Surrogate-model predictions for real and hypothetical materials:

ML-r2SCAN+rVV10 predicts that Ba2AcBiS5 (Cmcm, No. 63) has a bulk modulus of 52 GPa. ML-DFT-PBEsol predicts that Sc3GaSr (Pm-3m, No. 221) has a bulk modulus of 49 GPa. ML-DFT-r2SCAN gives Sr2PtSe4 (Pbam, No. 55) a bulk modulus of 49 GPa. ML-r2SCAN+rVV10 predicts that Ba2Mg3Sc3GaTe11 (P4mm) has a bulk modulus of 36 GPa. ML-DFT-r2SCAN predicts that Ca4YS5 (I4/mmm, No. 139) has a bulk modulus of 68 GPa. ML-DFT-r2SCAN predicts that Mg2Ta3Nb3Ir3Rh (I-4m2, No. 119) has a bulk modulus of 210 GPa. ML-r2SCAN+rVV10 predicts that SrSn2SbP (Amm2, No. 38) has a bulk modulus of 42 GPa. ML-r2SCAN+rVV10 predicts that Rb3YI6 (C2, No. 5) has a bulk modulus of 11 GPa. ML-DFT-r2SCAN predicts that Ni5Re2N8 (P-42m, No. 111) has a bulk modulus of 116 GPa. ML-r2SCAN+rVV10 predicts that Pt2ZnIn (I4/mmm, No. 139) has a bulk modulus of 189 GPa. ML-DFT-r2SCAN gives Mo3N2 (R-3c) a bulk modulus of 341 GPa. ML-DFT-r2SCAN predicts that SrTiSbO6 (P312, No. 149) has a bulk modulus of 98 GPa. ML-DFT-r2SCAN gives Li4CaP2 (R-3m, No. 166) a bulk modulus of 47 GPa. ML-DFT-r2SCAN gives AlONLi2 (P2_12_12_1, No. 19) a bulk modulus of 110 GPa. ML-DFT-r2SCAN gives Zr15GeO32 (I-42m) a bulk modulus of 199 GPa. ML-DFT-r2SCAN gives Mn2Mg5Zr (Amm2, No. 38) a bulk modulus of 51 GPa. ML-r2SCAN+rVV10 gives Ta2NiSe6 (C2/m) a bulk modulus of 40 GPa. ML-r2SCAN+U gives CaMgSc2Fe2O8 (P2_1/m, No. 11) a bulk modulus of 159 GPa. ML-DFT-r2SCAN gives C18H15NO4 (Aea2) a bulk modulus of 12 GPa. ML-DFT-r2SCAN predicts that Hf3CoAu2Al3 (P-62m, No. 189) has a bulk modulus of 155 GPa. ML-DFT-r2SCAN gives LaSc3Se6 (Pbam, No. 55) a bulk modulus of 68 GPa. ML-DFT-r2SCAN gives barium gallate (BaGa2O4) (P2_1/m, No. 11) a bulk modulus of 127 GPa. ML-r2SCAN+rVV10 gives MnNb35N18 (P1, No. 1) a bulk modulus of 265 GPa. ML-r2SCAN+U gives Mg2TaMoO6 (C2/m, No. 12) a bulk modulus of 177 GPa. ML-r2SCAN+U gives BaTiMoO6 (P312) a bulk modulus of 97 GPa. ML-DFT-PBEsol predicts that Zr4AlC2 (Cmcm) has a bulk modulus of 154 GPa. ML-r2SCAN+rVV10 predicts that CsMgAsCl6 (P312) has a bulk modulus of 19 GPa. ML-DFT-PBEsol predicts that TiCuIn (P4/nmm) has a bulk modulus of 113 GPa. ML-DFT-r2SCAN gives Mg6BeHg3SeO9 (C2, No. 5) a bulk modulus of 104 GPa. ML-r2SCAN+rVV10 gives BeGa16SiNi7AuS35 (P21) a bulk modulus of 51 GPa. ML-DFT-r2SCAN gives Th3As5S (Pmmn, No. 59) a bulk modulus of 99 GPa. ML-DFT-r2SCAN predicts that yttrium molybdate (Y2Mo3O12) (P2_13, No. 198) has a bulk modulus of 44 GPa.